Estimates, from a fitted model

For each compound: ML-estimated band gap [eV]; ML-estimated formation enthalpy [eV/atom]; ML-estimated thermal conductivity [W/(m K)]
ReSO = 1.26 -1.0 19
Hg₀.₈Zn₀.₂S = 1.10 -0.38 0.9
CsGeCO3F = 5.44 -2.0 1.3
BSb₀.₃Te₁.₇ = 0.99 0.01 2.1
KBP₂H₂O₆ = 7.73 -2.1 2.0
Gd0.39ScSm0.61O3 = 5.59 -3.9 2.1
SrTaPO₂ = 1.27 -2.5 3.5
Pr₂SnSe₅ (space group Pbam) = 0.86 -1.5 1.0